Estimates, from a fitted model

ML-estimated formation energy [eV/atom]
Ga₀.₀₅Ti₂Al₁₉.₉₄Sb₀.₀₆, -0.18
AsI₂, -0.12
GdCo₀.₃Sr₀.₇O₂.₉₆₈, -3.14
Br2CsI, -1.17
EuMoO₄ (europium(II) molybdate), -2.76
BrFeO, -1.25